| compound | space group | functional | vib. free energy (1000 K) [meV atom⁻¹] |
|---|---|---|---|
| Ca$_{2}$ZnSc(BO$_{3}$)$_{3}$ | P$\bar{1}$ | ML-r2SCAN | -149 |